Dy₄Ga₁₂Mn (Im3̄m, #229) has a room-temperature ML-estimated a lattice parameter of 10.30 Å.